Ba₂ZrS₄(001)/GeAsSe(001) interface | ML-r2SCAN+rVV10 with HSE06 band edges | valence offset (film less substrate): 0.7 eV
Sb₂Te₃(0001)/LaScO₃(100) interface | ML-r2SCAN+rVV10 with HSE06 band edges | valence offset (film less substrate): 2.1 eV
NaLuS₂(10-14)/Sr₃SiO₅(110) interface | ML-r2SCAN+rVV10 with HSE06 band edges | valence offset (film less substrate): 0.5 eV
SnO₂(100)/Ca₃BN₃(110) interface | ML-r2SCAN+rVV10 with HSE06 band edges | valence offset (film less substrate): -3.3 eV
F-43m ZnSe(110) on Pca21 HfO2(210) | ML-r2SCAN+rVV10 with HSE06 band edges | valence offset (film less substrate): 2.4 eV
SrTiN₂(001)/CaMg₂Sb₂(0001) interface | ML-r2SCAN+rVV10 with HSE06 band edges | valence offset (film less substrate): -1.3 eV
Fm-3m LiBr(100) on Pnma Sb2Se3(100) | ML-r2SCAN+rVV10 with HSE06 band edges | valence offset (film less substrate): -1.4 eV
KTbS₂(0001)/AlSb(111)B interface | ML-r2SCAN+rVV10 with HSE06 band edges (remark: 4f levels left out) | valence offset (film less substrate): -1.3 eV